A fitted model's guesses for known or invented materials (not first-principles results):

When Ba<sub>5</sub>La<sub>3</sub>Mn<sub>4</sub>W<sub>4</sub>O<sub>24</sub> (space group P1) is calculated with ML-r2SCAN+U shifted to the HSE06 gap, the threshold energy for direct absorption of 1 per micrometer is 1.72 eV.
When dysprosium cobalt oxide (Dy<sub>3</sub>CoO<sub>6</sub>) (space group Cmc2<sub>1</sub>) is calculated with ML-r2SCAN shifted to the HSE06 gap, the threshold energy for direct absorption of 1 per micrometer is 3.23 eV.
When Cs2CuHBrCl2 (space group Pma2) is calculated with ML-r2SCAN+rVV10 shifted to the HSE06 gap, the threshold energy for direct absorption of 1 per micrometer is 3.06 eV.
When intermetallic Hf<sub>2</sub>Pt<sub>2</sub>InBi (space group I-42d) is calculated with ML-r2SCAN shifted to the HSE06 gap+SOC, the threshold energy for direct absorption of 1 per micrometer is 1.15 eV.
We ran ML-r2SCAN+rVV10 shifted to the HSE06 gap on Hg24H24B2O6 (space group P-1) and found that its threshold energy for direct absorption of 1 per micrometer is 1.65 eV.
When barium calcium fluoride (Ba<sub>2</sub>CaF<sub>7</sub>) (space group C2/m) is calculated with ML-r2SCAN shifted to the HSE06 gap, the threshold energy for direct absorption of 1 per micrometer is 2.30 eV.
We ran ML-r2SCAN shifted to the HSE06 gap on bismuth molybdenum oxide (Bi<sub>2</sub>MoO<sub>6</sub>) (space group I-42m) and found that its threshold energy for direct absorption of 1 per micrometer is 3.97 eV.
When strontium molybdenum fluoride (SrMoF<sub>6</sub>) (space group P312) is calculated with ML-r2SCAN+U shifted to the HSE06 gap, the threshold energy for direct absorption of 1 per micrometer is 5.21 eV.
We ran ML-r2SCAN shifted to the HSE06 gap on Li<sub>2</sub>U<sub>2</sub>SnO<sub>8</sub>Cl<sub>2</sub> (space group P-1) and found that its threshold energy for direct absorption of 1 per micrometer is 3.85 eV.
When Bi<sub>2</sub>Si<sub>2</sub>S<sub>7</sub> (space group P4<sub>2</sub>/m) is calculated with ML-r2SCAN shifted to the HSE06 gap+SOC, the threshold energy for direct absorption of 1 per micrometer is 2.16 eV.
We ran ML-r2SCAN+rVV10 shifted to the HSE06 gap on ordered Ga<sub>2</sub>Ge<sub>0.5</sub>Si<sub>0.5</sub>As<sub>2</sub> (space group Imm2) and found that its threshold energy for direct absorption of 1 per micrometer is 1.59 eV.
We ran ML-r2SCAN+rVV10 shifted to the HSE06 gap on cesium samarium antimonide (Cs₃SmSb₂) (space group Ibam) and found that its threshold energy for direct absorption of 1 per micrometer is 1.78 eV.
We ran ML-r2SCAN+rVV10 shifted to the HSE06 gap on Tl<sub>2</sub>H<sub>2</sub>S (space group R-3m) and found that its threshold energy for direct absorption of 1 per micrometer is 1.93 eV.
We ran ML-r2SCAN+rVV10 shifted to the HSE06 gap on sodium silver vanadium selenide (Na<sub>2</sub>AgVSe<sub>4</sub>) (space group Fddd) and found that its threshold energy for direct absorption of 1 per micrometer is 1.96 eV.
When C<sub>13</sub>H<sub>9</sub>FeN<sub>5</sub>O<sub>5</sub> (space group C2/c) is calculated with ML-r2SCAN+rVV10 shifted to the HSE06 gap, the threshold energy for direct absorption of 1 per micrometer is 2.14 eV.
When ZnNi<sub>3</sub>(As<sub>2</sub>O<sub>7</sub>)<sub>2</sub> (space group P2<sub>1</sub>/c) is calculated with ML-r2SCAN+U shifted to the HSE06 gap, the threshold energy for direct absorption of 1 per micrometer is 4.74 eV.